Surrogate-model predictions

Si, defect pair of phosphorus at a substitutional site and interstitial vanadium by ML-predicted DFT-HSE06 => Eb (P_Si⁺ + vanadium_i⁰ + e⁻ -> (P_Si–vanadium_i)⁰, positive = bound) 0.51 eV
zinc-blende GaP, missing gallium atom beside substitutional boron on the gallium sublattice by ML-predicted HSE06 => binding energy with pair and constituents neutral 0.14 eV
polar orthorhombic HfO2 [Pca21], nearest-neighbor pair of an I_O substitution and beryllium in place of one hafnium atom by estimated HSE06 => pair binding energy (Be_Hf(-2) + I_O(-1) → Be_Hf–I_O(-3)) 1.38 eV
wurtzite ZnO, nearest-neighbor pair of Si on the Zn site and Fe replacing a Zn atom by estimated HSE06 => energy lowering upon pairing, Fe_Zn(+1) + Si_Zn(+2) → Fe_Zn–Si_Zn(+3) -0.9 eV